formula  space group  functional  result
Ir2Pd3 intermetallic  R-3m, rhombohedral  ML-DFT (r2SCAN)  interband ε2 (3 eV) 13.4
Ba2InTiO6  Fm-3m  ML-DFT (r2SCAN)  estimated band gap with spin-orbit coupling 0.00 eV
AcPO3  P21/m, monoclinic  ML-r2SCAN + spin-orbit coupling  conduction spin splitting 0.0 meV
gold technetium oxide AuTcO4  Cmcm, orthorhombic  ML-r2SCAN + spin-orbit coupling  conduction spin splitting coefficient α 0.0000 eV Å
Sr5Ca3Zn14Co7Pt7  Fm-3m, cubic  ML-DFT (r2SCAN)  absorption of a small sphere in water (400 to 700 nm) 21.5 μm²/μm³
VCo3Ni4 intermetallic  I4/mmm, tetragonal  ML-DFT (r2SCAN)  resistivity times mean free path along best axis 9.3 ×10⁻¹⁶ Ω m²
Nb3B2Rh  P63/mmc  ML-DFT (r2SCAN)  least unscreened plasma energy over polarisations 3.31 eV
Sc20Ta3AgPd6Ru18  C2/m, monoclinic  ML-DFT (PBEsol)  magnetic moment 0.000 μB per atom
Ag2Al2TeSe3  C2  ML-r2SCAN shifted to the HSE06 gap  efficiency of an ideal solar cell 0.5 μm thick by direct absorption 14.3 %
La3Pt8Zn intermetallic  R3m, rhombohedral  ML-DFT (r2SCAN)  mean sound speed 2.10 km/s
Sr3Te3MnSb2  P-62m, hexagonal  ML-DFT (r2SCAN)  mean field temperature 236 K
SrMo2(PO4)3  R-3c  ML-r2SCAN+U  spin polarisation at Fermi level 100 %